1. Sn3Cu14In10 [No. 187]: ML-r2SCAN meta-GGA incompressibility 91 GPa
2. Sr5O13P3 [No. 176]: ML-r2SCAN meta-GGA incompressibility 81 GPa
3. GeMn2S5 [No. 10]: ML-r2SCAN+rVV10 incompressibility 35 GPa
4. NiSnTe8W4S2 [No. 186]: ML-r2SCAN meta-GGA incompressibility 42 GPa
5. Ta8ZrN [No. 129]: ML-r2SCAN meta-GGA incompressibility 202 GPa
6. MgAlFeNi6SbPd10 [No. 216]: ML-r2SCAN meta-GGA incompressibility 175 GPa
7. CaAgPtPd [No. 99]: ML-r2SCAN meta-GGA incompressibility 106 GPa
8. TiSbZn [No. 63]: ML-r2SCAN meta-GGA incompressibility 90 GPa